Surrogate-model predictions

| Formula | Space group | Case | Method | Binding energy (positive if they attract) (Ba_Hf(-2) + C_i(0) → Ba_Hf–C_i(-2)) [eV] |
|---|---|---|---|---|
| HfO2 | Pca21 | Ba on Hf's site next to interstitial C | surrogate HSE | 0.7 |